Compound  Space group  Case  Functional  Remark  Transition level above valence band (0/-1) [eV]
Ca5Si2N6  P212121  K on Ca's site  ML-r2SCAN with HSE06 band edges  further charges may be stable  0.7
orthorhombic Ba$_3$HfF$_{10}$  Cmcm  Mn dopant on a Hf site (MnHf)  ML-r2SCAN with HSE06 band edges  further charges may be stable  3.8
monoclinic ordered AgAlS$_{0.5}$Se$_{1.5}$  C2  Ag monovacancy (VAg)  ML-HSE06 hybrid DFT  further charges may be stable  0.1
orthorhombic potassium tetrahydridozincate  Pnma  technetium substituting for zinc  ML-DD-RSH-CAM  further charges may be stable  5.9
monoclinic SrLaCaNbO$_6$  Pc  O monovacancy (VO)  ML-r2SCAN with HSE06 band edges  further charges may be stable  4.6
SrSnO3  I4/mcm  Al on Sn's site  ML-HSE06 hybrid DFT  further charges may be stable  0.8
orthorhombic Cu$_2$ZnSiS$_4$  -  Li dopant on a Zn site (LiZn)  ML-HSE06 hybrid DFT  further charges may be stable  0.1
triclinic NaGa$_6$AgTe$_4$P$_4$  P$\bar{1}$  Ge dopant on a P site (GeP)  ML-r2SCAN+rVV10 with HSE06 band edges  further charges may be stable  0.1
Li6Mg2Ti3Cd2TeS12  P1  Cd vacancy  ML-HSE06 hybrid DFT  further charges may be stable  1.0
Sr2HfS4  Pbam  Al on Sr's site  ML-HSE06 hybrid DFT  further charges may be stable  2.6
cubic RbCeRuH$_6$  F$\bar{4}$3m  Sr dopant on a Rb site (SrRb)  ML-r2SCAN+rVV10 with HSE06 band edges  further charges may be stable  3.0
AgZn2AlS4  I-42m  Mg on Al's site  ML-r2SCAN with HSE06 band edges  further charges may be stable  0.5
orthorhombic KCa$_4$(BO$_3$)$_3$  Ama2  N dopant on an O site (NO)  ML-DD-RSH-CAM  further charges may be stable  4.1
trigonal CsSb(PO$_4$)$_2$  P$\bar{3}$  Al dopant on a Sb site (AlSb)  ML-r2SCAN with HSE06 band edges  further charges may be stable  1.9
rhombohedral ordered Cd$_{0.2}$Zn$_{0.8}$Se  R3m  Li dopant on a Zn site (LiZn)  ML-r2SCAN with HSE06 band edges  further charges may be stable  0.1
tetragonal Ta$_4$Co$_5$As$_5$  I$\bar{4}$  Ge dopant on an As site (GeAs)  ML-HSE06 hybrid DFT  further charges may be stable  1.0